Estimates, from a fitted model

Columns: ML-estimated elastic constant C33 [GPa]; ML-estimated Young's modulus [GPa]; ML-estimated Debye temperature θ_D [kelvin]
Sb0.97Te0.03: 51 57 198
ScAu4: 188 126 208
Mg₀.₉₆Mn₀.₀₄O₂H₂: 49.3 87 570
Li2ReF6: 90 68 361
Al₃LaF₁₂: 169 122 489
Mg₀.₉₉Mn₀.₀₁O₂H₂: 48.8 88 576
YLiSe₂: 69 65 268
R3̄ MoCuF₆: 64 38.8 271
CoI₃: 29.6 21.3 122
Mg₀.₀₃₅Zr₀.₀₃₅In₀.₀₉₃Al₀.₈₃₇N: 323 261 774
P63/mmc F2: 10.6 8.7 156
GeO: 58 74 380
I4/mmm S₀.₀₈Eu₀.₉₂Pd₂As₂: 144 90 223
LiN6: 31.7 30.1 337
R-3m Eu2BN2Cl: 84 69 256
Ta₀.₉Zr₀.₁N₀.₉₂₇: 640 455 487
CeOF: 196 143 381
ordered K₁.₅Li₀.₅CrO₄: 56 35.2 307
Li4Y2Nb2As2O15: 197 125 471
Li₆LuO₇V: 177 141 545
Ti0.05V0.95B1.97: 479 560 1095
B₂Pt₂I: 135 79 191
LiCsO₄Se: 46.5 32.1 241
Sr(HO)2: 35.5 48.4 337
Nb₉NaK₄SO₂₈: 146 119 414
AsPdClF6: 30.5 27.1 210
H₂Co: 221 173 607
Co₂LuB₂N: 363 272 454
P6/mmm AlTi6: 214 148 464